Learned estimates of DFT results for known or invented materials

Formula; Symmetry; System; Functional; Lattice thermal conductivity [W/(m K)]
CaGeB2S6; #1; at 300 kelvin; ML-r2SCAN meta-GGA; 2.50
ZrSiPo4; #36; at 300 kelvin; ML-r²SCAN+rVV10; 2.87
La3MgAlS7; #173; at 300 kelvin; ML-r2SCAN meta-GGA; 2.27
Zn4B6O12Se; #2; at 300 kelvin; ML-r2SCAN meta-GGA; 12.1
Sn(SeO3)2; P21/c; at 300 K; ML-r2SCAN meta-GGA; 3.01
Sr6TmRh(BO3)6; #148; at 300 kelvin; ML-r2SCAN meta-GGA; 2.28
YVPt2Sn2; #31; at 300 kelvin; ML-r2SCAN meta-GGA; 5.8
Sr2In2Se5; #164; at 300 kelvin; ML-r²SCAN+rVV10; 3.8